Predictions of a model fitted to DFT for known or invented materials

LaIr2P2 (P4/nmm) by ML-DFT (r2SCAN) → C66 89.2 GPa
Ge15W (Pm-3m) by ML-DFT (r2SCAN) → C12 47 GPa
Zr2BSb3 (P-4m2) by ML-DFT (r2SCAN) → Debye temperature TD 382 K
LuMnC2 (P6_3/mmc) by ML-DFT (r2SCAN) → abs((N_↑ − N_↓)/(N_↑ + N_↓)) at EF 1.4 %
Mg2Y3Co (Pm-3n) by ML-DFT (r2SCAN) → colour parameter L* 79.1
SrZn2OS2 (Pmmn), temp. 300 K by ML-DFT (r2SCAN) → cutoff frequency for 50% of the phonon heat transport 48.2 cm⁻¹
C7H6PdFO2 (P-1) by ML-r2SCAN+rVV10 shifted to the HSE06 gap → refractive index in the long-wavelength limit 1.88
Na2Zr2Ag2Br9Cl3 (C2/c) by ML-r2SCAN+rVV10 → estimated minimum direct band gap with spin-orbit coupling 2.21 eV
PdAg4Au5 (P-1) by ML-DFT (r2SCAN) → first (lowest) plasmon energy 18.7 eV
Ca2Co3Ni2Ag12 (R-3m) by ML-DFT (r2SCAN) → ρλ along the most favorable axis 15.4 ×10⁻¹⁶ Ω m²
InAg2BiSeS3 (Pmn21) by ML-r2SCAN shifted to the HSE06 gap → direct-transition absorption coefficient α(589 nm) 1.9 per μm
Cd3SbTe3 (P63/m) by ML-r2SCAN+rVV10 → vibrational free energy at 600 K -259 meV/atom
PtIr4Te8 (F-43m) by ML-r2SCAN+rVV10 → imaginary dielectric function ε2 (interband only) at 3 eV 11.8
Ca2AuPt3Ga4 (P-4m2) by ML-DFT (r2SCAN) → D(EF) 0.464 per eV per atom
VW2Mn (Fm-3m) by ML-DFT (r2SCAN) → crystal binding energy relative to isolated atoms 5.92 eV/atom
Ti4WRu5 (P4/mmm) by ML-DFT (r2SCAN) → reflectivity at 550 nm 58.5 %
Ba3SeS2 (C2/c) by ML-r2SCAN+rVV10 shifted to the HSE06 gap → lowest photon energy with direct absorption coefficient α_dir ≥ 10 μm⁻¹ 3.46 eV
RbInSeS (R3) by ML-r2SCAN + spin-orbit coupling → r2SCAN+SOC band gap 2.16 eV
CsRb2CdCl5 (I4/mcm) by ML-r2SCAN + spin-orbit coupling → conduction-band spin-splitting coefficient α 0.0000 eV Å
CsCr(SO4)2 (C2/m) by ML-r2SCAN+U → maximum magnetic moment on an individual atom 2.42 μ_B
SrRu2Te5 (P-1) by ML-DFT (r2SCAN) → estimated change in the smallest direct energy gap per unit volumetric strain 0.65 eV
Zr3Rh2PdZn2Ga (Amm2) by ML-DFT (r2SCAN) → imaginary dielectric function ε2 (interband only) at 0.5 eV 93
FrCsF4 (Immm) by ML-r2SCAN shifted to the HSE06 gap → lowest photon energy with direct absorption coefficient α_dir ≥ 1 μm⁻¹ 4.05 eV
YGa2N3 (Cmc2_1), temp. 300 K by ML-DFT (r2SCAN) → lattice thermal conductivity 18.1 W/m·K